# Approximate values from a learned model

According to ML-r2SCAN+U+rVV10, LiCaMoH6 (P-31c, trigonal) has an electron effective mass of 1.1 electron masses. At the ML-r2SCAN+rVV10 level, C22H24Zr4CoO8 (P-1, triclinic) shows an electron effective mass of 17 electron masses. At the ML-r2SCAN+U level, Li2Fe2CoSn3P2O15 (I4mm, tetragonal) shows an electron effective mass of 0.5 electron masses. According to ML-r²SCAN, SbPuO4 (R-3m, rhombohedral) has an electron effective mass of 3 electron masses. At the ML-r²SCAN level, ordered Ba0.5Sr1.5SeO5 (I-42d, tetragonal) shows an electron effective mass of 0.6 electron masses. According to ML-r²SCAN, PrCdSbO (P4/nmm, tetragonal) has an electron effective mass of 0.5 electron masses. According to ML-r²SCAN, LaBS3 (C2/m, monoclinic) has an electron effective mass of 1.2 electron masses. At the ML-r2SCAN+rVV10 level, Ca2LaCuSe4 (Cmcm, orthorhombic) shows an electron effective mass of 0.6 electron masses. At the ML-r²SCAN level, Sr2AmSbO6 (P21/c) shows an electron effective mass of 7 electron masses. At the ML-r2SCAN+U level, KBPdO4 (P2/m) shows an electron effective mass of 1.8 electron masses. According to ML-r²SCAN, RbGdHo6Ti7O25 (R3m, rhombohedral) has an electron effective mass of 3 electron masses. At the ML-r²SCAN level, ordered Rb0.5Li0.5YO2 (Cmcm, orthorhombic) shows an electron effective mass of 0.8 electron masses. According to ML-r2SCAN+U, Zn2FeO3 (C2/m, monoclinic) has an electron effective mass of 0.27 electron masses. According to ML-r²SCAN, Cu2TeSeS2 (Cmc21) has an electron effective mass of 0.9 electron masses. According to ML-r2SCAN+rVV10, Ba2SnPN (P2_1/m, monoclinic) has an electron effective mass of 0.4 electron masses. According to ML-r²SCAN, RbScC4O8 (Cmcm, orthorhombic) has an electron effective mass of 2.6 electron masses. According to ML-r²SCAN, Ca2La2O5 (Cmcm, orthorhombic) has an electron effective mass of 1.0 electron masses. According to ML-r2SCAN+rVV10, C2H11N2O4V (P2_1/c, monoclinic) has an electron effective mass of 18 electron masses. At the ML-r2SCAN+rVV10 level, ordered Rb0.5Cs0.5SnSb (P3m1, trigonal) shows an electron effective mass of 0.23 electron masses. According to ML-r²SCAN, FrAl5O8 (I23, cubic) has an electron effective mass of 0.4 electron masses. According to ML-r²SCAN, BaMo2O7 (barium dimolybdate) (Cmc2_1, orthorhombic) has an electron effective mass of 1.8 electron masses. At the ML-r²SCAN level, Cs3NiH6 (P-1) shows an electron effective mass of 1.5 electron masses. According to ML-r2SCAN+rVV10, CdI2 (cadmium diiodide) (P3m1, trigonal) has an electron effective mass of 0.5 electron masses. At the ML-r2SCAN+rVV10 level, C16H12O2 (P2_1, monoclinic) shows an electron effective mass of 5 electron masses.